All values below are estimates from a machine-learned model of what the named method would give, not calculations or measurements. Some random noise has been added.

In this work, the binding energy (positive if they attract) (between neutral defects) for S(N)–Y(Al) in 2H-aluminum nitride at the ML-predicted HSE06 level is 0.29 eV.
Modelling the Ca(001)-on-WC-ended ζ-Fe2N-structured W<sub>2</sub>C(110) interface carrying 13.4 atoms/nm² of carbon (remark: not checked against measurements) with ML-predicted r2SCAN, one finds that the relaxed work of separation is about 1.54 J m-2.
Evaluating the pairing energy for neutral defects (positive = bound) for Sb on O's site next to interstitial Zr in ceria (CeO2) (Fm-3m) with ML-predicted HSE06 gives 1.72 eV.
Modelling the interface between Ir(001) and Fe2P-structured Pd<sub>2</sub>Si(0001) containing silicon at an areal density of 13.8 nm^-2 (remark: this method has passed no lab check, and failed one on pairs that react) with ML-predicted r2SCAN+rVV10, one finds that the relaxed work of separation is 3.4 J m-2.
For the interfacial work of separation for the Sb(0001)-on-Si-ended W5Si3-structured W<sub>5</sub>Si<sub>3</sub>(110) interface carrying silicon at 1.75 monolayer coverage (remark: not checked against measurements), the ML-predicted r2SCAN value is 0.5 J m-2.
The ML-predicted r2SCAN functional places the relaxed separation energy per unit area for Cu(001) on TiSi-ended Mn5Si3-structured Ti<sub>5</sub>Si<sub>3</sub>(10-11) with 0.74 ML of hydrogen trapped beneath the film (remark: not checked against measurements) at about 1.8 J m-2.
Entry for Au on Si's site next to interstitial Ti in diamond cubic Si (Fd-3m): ML-predicted HSE06 E<sub>b</sub> (neutral pair from neutral constituents, isolated defects minus complex) = 2.17 eV.
For reference, the ML-predicted r2SCAN minimum segregation energy (interface minus semiconductor interior, at the most favourable site) for an interstitial titanium atom at the interface of TaC (rock salt) on SiGe(100) (remark: an idealized interface) is -2.38 eV.
For the zinc-on-Si substitution located at the Si(110)/YGe boundary (remark: an idealized interface), ML-predicted r2SCAN gives the minimum segregation energy (interface minus semiconductor interior, at the most favourable site) as -2.0 eV.
As for a B–Se defect pair (B(Ge)–Se(Ge)) in germanium, the binding energy (positive if they attract) (between neutral defects) with ML-predicted HSE06 comes out at 0.84 eV.
In the case of the interface between Rh(111) and Si-ended X1 oxyorthosilicate-structured La<sub>2</sub>SiO<sub>5</sub>(010) containing 8.1e14 boron atoms per square centimetre (remark: not checked against measurements), the relaxed separation energy per unit area from ML-predicted r2SCAN is 1.5 J m-2.
